Estimates for ideal, clean interfaces

At the estimated r2SCAN+rVV10 level, the cubic Au (100)/cubic Ti2C (110) interface shows a separation work of 4.8 J m⁻². According to estimated r2SCAN+rVV10, the cubic ThN (100)/tetragonal CuAl2 (211) interface has a separation work of 2.3 J m⁻². According to estimated r2SCAN+rVV10, the tetragonal SrMoO4 (001)/trigonal SrSb2O6 (10-12) interface has a separation work of 1.1 J m⁻². According to estimated r2SCAN+rVV10, In(101) on Ti-ended Ti2GaC(0001) (211 MAX structure) (remark: this method has passed no lab check, and failed one on pairs that react) has an ideal work of separation (W_sep) of 3.2 J m⁻². According to estimated r2SCAN+rVV10, the hexagonal C (0001)/tetragonal SrS2 (100) interface (remark: this method failed a lab check: work of separation) has a separation work of 0.3 J m⁻². At the estimated r2SCAN+rVV10 level, the cubic ZrIr3 (111)/cubic Co2MnAl (110) interface shows a separation work of 4.7 J m⁻². At the estimated r2SCAN+rVV10 level, the tetragonal TiAl (101)/tetragonal WB (001) interface shows a separation work of 4.4 J m⁻². At the estimated r2SCAN+rVV10 level, P6/mmm NdGa2(10-11) on P4/nmm AgLaOS(102) (remark: this method failed a lab check: work of separation) shows a separation work of 1.5 J m⁻².